Within ML-r²SCAN+rVV10 with HSE06 band edges, 1T-TaS2/SnS2 monolayer (remark: this method failed a lab check) is found to have an n-type Schottky barrier of 0.4 eV.

IrO2(110)/PtTe2 monolayer was studied in ML-r²SCAN+rVV10 with HSE06 band edges (remark: this method failed a lab check), where its n-type Schottky barrier equals 0.8 eV.

monolayer WS2 on NiTe2 was studied in ML-r²SCAN+rVV10 with HSE06 band edges (remark: this method failed a lab check), where its n-type Schottky barrier equals 0.8 eV.

monolayer antimonene on Ag(111) was studied in ML-r²SCAN+rVV10 with HSE06 band edges (remark: this method failed a lab check), where its n-type Schottky barrier equals 0.6 eV.

monolayer HfSe2 on IrTe2 was studied in ML-r²SCAN+rVV10 with HSE06 band edges (remark: this method failed a lab check), where its n-type Schottky barrier equals 0.3 eV.

Within ML-r²SCAN+rVV10 with HSE06 band edges, Tl(10-10)/Bi2Te3 monolayer (remark: this method failed a lab check) is found to have an n-type Schottky barrier of -0.8 eV.

Within ML-r²SCAN+rVV10 with HSE06 band edges, TiSe2/GeS monolayer (remark: this method failed a lab check) is found to have an n-type Schottky barrier of 2.1 eV.

monolayer WSe2 on WSi2(110) was studied in ML-r²SCAN+rVV10 with HSE06 band edges (remark: this method failed a lab check), where its n-type Schottky barrier equals 0.6 eV.